Rough figures, taken from calculations and perturbed at random.

The value we adopt for the approximate HSE06 complex binding energy (neutral defects, isolated defects minus complex) of Ti on Hf's site next to interstitial F in monoclinic HfO2 (P21/c) (remark: the host may rearrange around Ti_Hf–F_i(0); Ti_Hf–F_i can rearrange into a lower defect; the host may rearrange around F_i(0); F_i can rearrange into a lower defect) is about 0.41 eV.
The predicted complex binding energy (neutral defects, isolated defects minus complex) for a Mg dopant on a B site paired with a B antisite on the N site in hexagonal BN, using approximate HSE06, is about 3.2 eV.
What does approximate HSE06 give for the complex binding energy (neutral defects, isolated defects minus complex) of Ge on Ga's site next to Mn on Ga's site in wurtzite GaN (P63mc)? 2.3 eV.
Approximate HSE06 predicts the complex binding energy (neutral defects, isolated defects minus complex) for a Si dopant on a B site paired with a Be dopant on a B site in hexagonal BN to be 3.99 eV.
At the approximate HSE06 level, the complex binding energy (neutral defects, isolated defects minus complex) for H in an interstitial position paired with a Zn vacancy in GaInO4Zn (P2/m, No. 10, chemically ordered alloy) (remark: the host may rearrange around v_Zn(0)) is about 3.46 eV.
For the complex binding energy (neutral defects, isolated defects minus complex) for a Sc vacancy paired with a Mg dopant on a Sc site in bixbyite O3Sc2, the approximate HSE06 value is about 0.65 eV.
For the complex binding energy (neutral defects, isolated defects minus complex) for Hf on Si's site next to interstitial H in alpha-quartz SiO2 (P3221), the approximate HSE06 value is about 0.25 eV.
We report the approximate HSE06 complex binding energy (neutral defects, isolated defects minus complex) for an O vacancy paired with a Ti dopant on an In site in cubic In2O3 as about 0.14 eV.
As for a Mg dopant on a Sc site paired with a Mg dopant on a Sc site in cubic O3Sc2 (Ia-3, No. 206), the complex binding energy (neutral defects, isolated defects minus complex) with approximate HSE06 comes out at 0.81 eV.
